Estimates for ideal, clean interfaces

Task: estimate the ML-predicted r2SCAN+rVV10 result for RbTmO2 (0001)/Ba3As2O8 (0001).
Answer: work of separation per unit area 0.6 J/m2

Q: What does ML-predicted r2SCAN+rVV10 give for NaI (100)/GaSb (100)?
A: The work of separation per unit area is 0.4 J/m2.